According to ML-DFT-LDA, the (01-11) ScSe2 surface [No. 164] has a surface formation energy of 0.35 J/m2.
At the ML-r²SCAN+rVV10 level, the (11-21) surface of BiAlMoO6 [P312] shows a surface formation energy of 0.82 J/m2.